Learned estimates of DFT results.

Q: What does an ML model of a dielectric-dependent hybrid + spin-orbit coupling give for the junction between Ba₀.₅Pb₀.₅Hf₀.₂₅Ti₀.₇₅O₃ and SrHfₓSn₁₋ₓO₃ (x = 0.75) on BiSc₀.₇₅In₀.₂₅O₃(001) (remark: this method failed a lab check)?
A: The CBO (SrHf₀.₇₅Sn₀.₂₅O₃ − Ba₀.₅Pb₀.₅Hf₀.₂₅Ti₀.₇₅O₃) is 2.76 eV.

Task: estimate the ML-r²SCAN+rVV10 result for AlSiBOxNy glass (Al:Si:B = 56:25:19, O:N = 95:5) (remark: a learned potential made the glass).
Answer: ΔE_form -2.89 eV/atom